Neural-network predictions for materials that may not exist.

MnAu2F8(011) in #14, from the bulk band edges
functional: ML-r²SCAN+U
ionization potential: 8.44 eV

gudmundite (FeSbS), (100) surface, from the bulk band edges
functional: ML-r²SCAN
ionization potential: 4.92 eV

Sm2SnS5(121) in #55, from the bulk band edges
functional: ML-HSE06
remark: 4f levels left out
ionization potential: 5.78 eV

Al2Se2S(112) in #109, from the bulk band edges
functional: ML-HSE06
ionization potential: 6.61 eV

KScW2O8(001) in #15, from the bulk band edges
functional: ML-r²SCAN
ionization potential: 7.76 eV

BaCa2O3(131) in #63, from the bulk band edges
functional: ML-HSE06
ionization potential: 4.31 eV

BaRa2(CO3)2F2(102) in #63, from the bulk band edges
functional: ML-HSE06
ionization potential: 6.07 eV

YGaB4Mo2O12 in Cc, (111) surface, from the bulk band edges
functional: ML-HSE06
ionization potential: 5.78 eV

Ca4MnO5(31-2) in #12, from the bulk band edges
functional: ML-HSE06
ionization potential: 4.04 eV

ThFeO4(201) in #12, from the bulk band edges
functional: ML-r²SCAN+U
ionization potential: 6.21 eV

La3VO5(OH)3(001) in #11, from the bulk band edges
functional: ML-HSE06
ionization potential: 4.36 eV

Cu2HgGeO4(001) in #2, from the bulk band edges
functional: ML-HSE06
ionization potential: 5.77 eV